# Properties predicted by machine learning for possibly hypothetical materials (not simulated directly)

ML-HSE06 gives the (001) surface of LuOCl (P4/nmm) (from the bulk band edges) an ionization potential (IP) of 8.44 eV.
ML-r2SCAN predicts that SnHg2SiAs4 (I-4, no. 82) has a modulus of elasticity in shear of 28.3 GPa.
ML-r2SCAN predicts that the Ni/Ga2AsSb(110) interface has a specific interfacial energy of 0.61 J m-2.
ML-r2SCAN+rVV10 gives Ba2AgAu4Sb3 (R3) an E_form of -0.61 eV/atom.
ML-r2SCAN gives PtMnSi2 (P21/m, no. 11) an estimated bandgap of 0.00 eV.
ML-r2SCAN predicts that Ga and As on each other's sites in GaAs (P63mc) (charge: 0) has a formation energy of a close antisite pair of 2.20 eV.
ML-r2SCAN+rVV10 gives Ag(111) in contact with B-ended ZrB2(0001) (aluminium diboride type) (remark: this method failed a lab check) a separation work of 2.94 J m-2.
ML-r2SCAN predicts that Al4Pd3Th3 (I-43d, no. 220) has an incompressibility of 107 GPa.
ML-r2SCAN gives HgCs2GeTe4 (C2, no. 5) an ε∞ (r2SCAN) of 6.16.
ML-r2SCAN gives Sn3As4O9 (R3m) (temperature: 300) an isotope-pure κph at T = 300 K, averaged over directions (BTE, r2SCAN) of 1.06 W/m-K.
ML-r2SCAN predicts that Y3Ru8B6 (Fmmm) has an αV/3 at 300 K of 7.1 ppm/°C.
ML-r2SCAN gives Pd3IrCa2Ge4 (P4mm, no. 99) a Drude plasma frequency of 4.61 eV.
ML-r2SCAN+rVV10 with HSE06 band edges gives the LaYO3(110) (Pnma)/SrO(100) (Fm-3m) heterointerface a hole barrier from LaYO3 into SrO of -0.25 eV.
an ML model of a dielectric-dependent hybrid + spin-orbit coupling predicts that BaxPb1−xHfO3 (x = 0.5)/PbSnO3, coherently strained to (001)-oriented BaHf0.75Ge0.25O3 (remark: this method failed a lab check) has a hole barrier from Ba0.5Pb0.5HfO3 into PbSnO3 of 0.02 eV.
ML-r2SCAN+rVV10 predicts that 1L-SnO in contact with Ir(110) has an unrelaxed separation energy per unit area of 2.95 J m-2.
ML-r2SCAN gives K and Be on each other's sites in K3Na2Be2AsP2 (P-1) (charge: 0) a formation energy of a close antisite pair of 2.03 eV.
ML-r2SCAN predicts that amorphous 77Ta2O5·16Ga2O3·7Al2O3 (remark: a learned potential made the glass) has a low-frequency dielectric constant of 15.7.
ML-r2SCAN with HSE06 band edges predicts that P on the S site in Ge2P2S6 (P21/c, no. 14) (remark: further charges may be stable) has an ε(1+/0) − Ev of 0.77 eV.
ML-HSE06 + spin-orbit coupling gives GaP/AlAs, coherently strained to (001)-oriented GaP (remark: this method failed a lab check) an electron barrier from GaP into AlAs of -0.52 eV.
ML-r2SCAN predicts that the (310) surface of Ti3Ga2 (P4/mbm) has an electron work function of 4.15 eV.
ML-HSEsol predicts that trirutile-type Al2TeO6 has an estimated bandgap of 4.41 eV.
ML-r2SCAN+rVV10 predicts that bilayer Pd2SbAs2 (remark: this method failed a lab check) has a work of adhesion (Wad) of 0.538 J m-2.
ML-r2SCAN+rVV10 with HSE06 band edges gives the B4C(010) (Cm)/TiO2(100) (P42/mnm) heterointerface a hole barrier from B4C into TiO2 of 1.56 eV.
ML-r2SCAN gives PtTe4 (R-3, no. 148) an E_form of -0.15 eV/atom.